Values estimated by a neural network for known or invented materials (not simulated directly).

the amorphous SiO₂/HfO₂ interface modified by an oxide layer of 50 at.% C and 50 at.% Y on a cation basis was studied in ML-r2SCAN (remark: a learned potential made the glass; this method failed a lab check; the HfO2 is largely crystalline), where its Vth change equals -0.42 V.